Output of a DFT surrogate for possibly hypothetical materials (not calculations):

At the ML-HSE06 level, a missing Cl atom in Ba$_3$AsCl$_3$ in Pm$\bar{3}$m, No. 221 (remark: further charges may be stable) shows a donor level (+1/0) above E$_v$ of 1.23 eV. At the ML-r2SCAN level, aluminum orthotantalate in C2/m, No. 12 shows a clamped-ion permittivity ε$_∞$ computed with the r2SCAN functional of 3.67. At the ML-r2SCAN level, chalcopyrite GaSb$_{0.5}$As$_{0.5}$ shows an electron effective mass m* of 0.052 m_e. According to ML-r2SCAN+rVV10, amorphous Sn$_{11}$Te$_{57}$S$_{32}$ (remark: a learned potential made the glass) has a density ρ of 4.93 g/cm³. According to ML-r2SCAN, zinc antimonate in P$\bar{3}$1m, No. 162 has an ε(0) of 12.6. At the ML-r2SCAN level, Lu3MgRu2 in P4/mmm shows an E$_{form}$ of -0.42 eV per atom. According to ML-HSE06 + spin-orbit coupling, Cd0.125Zn0.875O/Al0.875Ga0.125N on GaN(0001) (remark: this method failed a lab check) has a conduction band offset ΔE$_c$ (positive if lower in the first layer) of 1.72 eV. According to ML-HSE06 + spin-orbit coupling, the Ge/Al$_{0.5}$Ga$_{0.5}$As$_{0.6875}$P$_{0.3125}$ heterojunction, pseudomorphic on GaAs(001) (remark: this method failed a lab check) has a conduction band offset ΔE$_c$ (positive if lower in the first layer) of 0.12 eV.